Estimated by a model fitted to DFT

Formula, Symmetry, System, Functional, Fermi-level-dependent binding energy at the valence band's top [eV]
CuAu-I ordered InGaAs2, P-4m2, "Ca_In-Cl_i complex, an ordered alloy", ML-estimated HSE06, 0.75